* Ca2CdSb2 (P21/c): ML-r2SCAN+rVV10 effective mass of holes 0.4 m_e
* Lu₃Hf/a-HfSiO₄ gate stack: ML-DFT (r2SCAN) (remark: a learned potential made the glass; this method failed a lab check) EWF 3.7 eV